Machine-learning estimates, not calculations

compound  method  work of separation W_sep [J m-2]
cubic LaSb(100) grown on orthorhombic Pt2Ge3(100)  ML-estimated r2SCAN+rVV10  1.7